Calculated results with some random noise added

| Formula | Space group | System | Theory | Remark | Result |
|---|---|---|---|---|---|
| 4H-silicon carbide | - | vacancy-assisted diffusion of substitutional P on Si sites, 2- charge state, unpaired electrons: 1 | approximate r²SCAN | - | migration energy barrier Em parallel to the (0 0 1) plane 2.99 eV |
| ferroelectric orthorhombic hafnium oxide | - | H_i–La_Hf pair | approximate HSE06 | - | pairing energy for (La_Hf–H_i)′′ from La_Hf′ + H_i′ (positive = bound) 0.84 eV |
| HZO (HfZrO4) | Pc, no. 7 | Ti_Hf–C_O pair, ordered arrangement of the alloy atoms | approximate HSE06 | some electrons of C_O–Ti_Hf(-3) may be the host's own | ε(2-/3-) − Ev 4.78 eV |
| β-gallium oxide | - | migration of the C interstitial, neutral charge state | approximate r²SCAN | - | E_mig along [0 1 0] 1.41 eV |